Estimates for ideal, clean interfaces

According to ML-predicted r²SCAN+rVV10, DyH2(111)/IrGe4(10-11) has a separation work of 1.93 J/m². According to ML-predicted r²SCAN+rVV10, Y2C3(110)/LaInO3(001) (remark: this method failed a lab check: work of separation) has a separation work of 2.62 J/m². According to ML-predicted r²SCAN+rVV10, TmMg(110)/NiSi2(111) has a separation work of 2.97 J/m². At the ML-predicted r²SCAN+rVV10 level, CrGeTe3(0001)/hexagonal BN(0001) shows a separation work of 0.3 J/m². According to ML-predicted r²SCAN+rVV10, Zr5Al3C(0001)/TiRu(111) has a separation work of 4.38 J/m². According to ML-predicted r²SCAN+rVV10, P2O5(100)/RbLuS2(10-14) has a separation work of 0.38 J/m². According to ML-predicted r²SCAN+rVV10, tetragonal YSi2(103)/CuAl2(211) has a separation work of 1.91 J/m². According to ML-predicted r²SCAN+rVV10, Ta2N(10-10)/W2C(010) has a separation work of 7.15 J/m².